A machine-learned model estimated all of the following values to approximate the stated functional; they are not calculations or measurements. Some random noise has been added.

System: the amorphous Ga0.9Al0.1O1.5/Si(001) interface with Te occupying one Si site (remark: an idealized interface; a learned potential made the glass); functional: ML-estimated r2SCAN; segregation energy (negative when the best interface site is more stable than a site inside the semiconductor): -1.42 eV.
For the incremental binding energy (separate cluster and interstitial minus the combined complex, all neutral) for the defect in Si made by adding the N interstitial to a vacant site bordered by four Ga in substitutional positions, the ML-estimated HSE06 value is 3.7 eV.
If ML-estimated HSE06 is used for a complex of one N atom in place of a host Mo atom and In occupying one Te site at nearest-neighbour separation in monolayer MoTe2, the resulting binding energy (separated minus paired, all defects neutral) is 1.9 eV.
Note on amorphous Sn0.6Zn0.4O1.6 on Si(001) with one Zr atom in an interstitial position at the interface (remark: an idealized interface; a learned potential made the glass): bulk-to-interface segregation energy with ML-estimated r2SCAN is -3.5 eV.
The ML-estimated r2SCAN data give the relaxed adhesion energy (work per area to split the interface, minimized over which surface keeps the impurity) for TiAl(101) on PtCoO2(01-12) (delafossite structure) with S at an areal density of 4.3 nm^-2 between them (remark: not checked against measurements) as 1.1 J/m2.
[ML-estimated r2SCAN] The relaxed work of separation (impurity left on the energetically preferred surface) for a film of In(101) on YF3(111) (β-YF3 structure) with 5.0e14 Mn atoms per square centimetre at the interface (remark: not checked against measurements) is about 0.4 J/m2.
Applied to the Pt(001)/orthorhombic perovskite-type SrHfO3(001) interface with 0.58 ML of B (remark: this method failed a lab check: a work of adhesion's change between two substrates), ML-estimated r2SCAN+rVV10 gives the relaxed separation work as 2.1 J/m².
This section concerns a single Sc atom replacing Si with an interstitial C atom as its nearest neighbour in silicon, whose neutral binding energy (referenced to the two isolated neutral defects, positive if pairing is favoured) in ML-estimated HSE06 is 2.65 eV.
The ML-estimated HSE06 prediction for the pairwise binding energy of the 1NN complex of B on the Ge sublattice with B occupying one Si site in SiGe (F-43m) (remark: all defects neutral) is -0.3 eV.
In the case of the Ir(001)/B-type pentoxide-type Ta2O5(110) interface with C at 0.90 monolayer coverage (remark: this method failed a lab check: a work of adhesion's change between two substrates), the interfacial work of separation from ML-estimated r2SCAN+rVV10 is 1.1 J/m2.
The ML-estimated HSE06 total binding energy (fully separated minus clustered, neutral charge states throughout) for a monovacancy with three Al and one Bi substituted in its first shell in Ge is 3.0 eV.
With the ML-estimated r2SCAN functional, the work of separation for the Ni(001)/rutile-type RuO2(100) interface after the addition of a sheet density of 5.4e14 Cl atoms per cm² (remark: not checked against measurements) works out to about 0.5 J/m2.
